Estimates, from a fitted model

# ML-estimated Poisson's ratio; ML-estimated bulk modulus [GPa]; ML-estimated formation energy [eV/atom]
Ti6FeSiC4: 0.21 188 -0.85
Sm2W2O7: 0.30 169 -2.87
Tm0.4Ar0.6: 0.26 19.1 -0.46
Ba0.42Ni4Sb5.2Sn6.8: 0.27 85 -0.27
EuFe1.906Co0.094As2: 0.26 44.6 -0.67
Mg(CoB)2: 0.23 158 -0.31
VGe2 (I4/mmm): 0.18 134 -0.16
HoAl3Ir2: 0.29 156 -0.90
hexagonal Zr0.61Ti0.39 (P6_3/mmc): 0.34 92 -0.04
Eu3CrC3N3: 0.28 71 -0.83
VCo6Al5: 0.25 185 -0.49
Zr2H3Se2N2 (P-1): 0.26 32.8 -1.07
orthorhombic FeGeS3 (Pbca): 0.26 39.7 -0.53
Mn2InNi: 0.32 96 -0.12
Nb4Ti6C7N3: 0.21 275 -1.16
LaCo: 0.37 54 -0.09